formula	symmetry	theory	predicted E_g [eV]
Eu(NO3)3	P21/c	ML-HSE06	2.9